Crystal & Symmetry & Functional & Result \\
\hline
SrBe2As2 & P3m1 & ML-r2SCAN & estimated direct band gap 1.65 eV \\
Y8Ag2Sb7Se6 & Immm & ML-r2SCAN+rVV10 & Im ε_inter at ħω = 1.25 eV 8.3 \\